Estimated by a model fitted to DFT

compound	method	remark	result
cubic TbHg(111) covered by cubic ZrN(100)	surrogate r²SCAN+rVV10	-	work of separation per unit area 2 J/m2
tetragonal HfO₂(001) covered by cubic TiW(100) [bcc (100)]	surrogate r²SCAN+rVV10	this method failed a lab check: work of separation	work of separation per unit area 2.3 J/m2
rhombohedral CuInO₂(011̄2) covered by tetragonal CuAu(110)	surrogate r²SCAN+rVV10	this method failed a lab check: work of separation	work of separation per unit area 1.4 J/m2
tetragonal LaCuOSe(101) covered by hexagonal C(0001)	surrogate r²SCAN+rVV10	this method failed a lab check: work of separation	work of separation per unit area 0.4 J/m2
L12 CuAu₃(110) covered by tetragonal TiH₂(101)	surrogate r²SCAN+rVV10	-	work of separation per unit area 2 J/m2
I4/mmm Pt2Si(101) on Cmc21 Ge2ON2(010)	surrogate r²SCAN+rVV10	this method failed a lab check: work of separation	work of separation per unit area 1.9 J/m2
Im-3m Cr(100) on Cmcm Y3Ge4(001)	surrogate r²SCAN+rVV10	-	work of separation per unit area 2.4 J/m2
P4/mmm CoPt(001) on P63mc ZnS(0001)A [4H polytype]	surrogate r²SCAN+rVV10	this method failed a lab check: work of separation	work of separation per unit area 1.9 J/m2
cubic InAs(110) covered by antiperovskite Sr₃BiN(110)	surrogate r²SCAN+rVV10	-	work of separation per unit area 0.7 J/m2
Fm-3m Pd(110) on P63/mmc Ta2AlC(0001)	surrogate r²SCAN+rVV10	-	work of separation per unit area 5.4 J/m2
cubic Mo₃Ge(100) covered by tetragonal Ta₅Si₃(211)	surrogate r²SCAN+rVV10	-	work of separation per unit area 4.5 J/m2
cubic CuI(100) covered by cubic LaSe(100)	surrogate r²SCAN+rVV10	this method failed a lab check: work of separation	work of separation per unit area 0.7 J/m2
I4/mmm TiAl3(001) on Fm-3m Co(110)	surrogate r²SCAN+rVV10	-	work of separation per unit area 4.3 J/m2
Pnma Mg2SiO4(010) on P212121 Ag2GeO3(010)	surrogate r²SCAN+rVV10	-	work of separation per unit area 1.8 J/m2
orthorhombic SiS₂(010) covered by monoclinic InTaO₄(110)	surrogate r²SCAN+rVV10	-	work of separation per unit area 0.4 J/m2
Pm-3m HoTl(100) on P6/mmm ThIr5(0001)	surrogate r²SCAN+rVV10	-	work of separation per unit area 4.9 J/m2
tetragonal TaTe₄(100) covered by tetragonal Nb₃Si₂(110)	surrogate r²SCAN+rVV10	-	work of separation per unit area 2 J/m2
interface between Ce(111) and SrMoO₃(110) (cubic perovskite structure)	surrogate r²SCAN+rVV10	this method has passed no lab check, and failed one on pairs that react	interface separation energy 2.9 J/m2
interface between Rh(001) and CeO₂(110) (fluorite structure)	surrogate r²SCAN+rVV10	this method failed a lab check: a work of adhesion's change between two substrates	interface separation energy 2 J/m2
orthorhombic SrNbO₃(010) covered by fcc Pt(110)	surrogate r²SCAN+rVV10	-	work of separation per unit area 3.1 J/m2
interface between Sr(111) and PdSi(011) (MnP structure)	surrogate r²SCAN+rVV10	this method has passed no lab check, and failed one on pairs that react	interface separation energy 2.3 J/m2
SiO₂(101) [P4₁2₁2] covered by WC-type MoP(101̄1)	surrogate r²SCAN+rVV10	this method failed a lab check: work of separation	work of separation per unit area 2.4 J/m2
orthorhombic BaAu₂P₄(001) covered by fcc Ni(111)	surrogate r²SCAN+rVV10	this method failed a lab check: work of separation	work of separation per unit area 3 J/m2
Pm-3m BaMoO3(111) on P-6m2 WC(10-10)	surrogate r²SCAN+rVV10	-	work of separation per unit area 3.9 J/m2